compound & symmetry & theory & result \\
\hline
Mo$_4$O$_{11}$F & P$\bar{1}$, triclinic & ML-HSE06 & predicted E$_g$ (direct) 1.15 eV \\
RuCa$_4$O$_5$ & C2/m, monoclinic & ML-r2SCAN & tensile modulus 196 GPa \\
Ru$_3$CrSr$_{12}$Ba$_4$ & Pm, monoclinic & ML-r2SCAN & spectral width of the hyperbolic regime 0.000 eV \\
KIO$_2$F$_2$ (potassium difluorodioxoiodate) & Imm2, orthorhombic & ML-r²SCAN+rVV10 & calculated density 3.72 g/cm3 \\
AlAs$_{1-x}$P$_x$ (x = 0.6875)/GaAs interface, pseudomorphic on GaAs(110) & - & ML-HSE06 + spin-orbit coupling & predicted band gap of the first layer 1.97 eV \\
BiScO$_3$ (bismuth scandium oxide) & R3c, rhombohedral & ML-r2SCAN & vibrational free energy at 298 K 21 meV/atom \\
hexagonal MoTe$_2$(0001)/InPS$_3$(001) [Pnma] heterostructure & - & ML-r²SCAN+rVV10 with HSE06 band edges & conduction-band edge of the film above that of the substrate 0.44 eV \\
V$_3$Bi$_2$Cs$_3$O$_{12}$ & R$\bar{3}$c, rhombohedral & ML-r2SCAN & predicted slope of the minimum direct gap vs. ln(V/V$_0$) 0.74 eV \\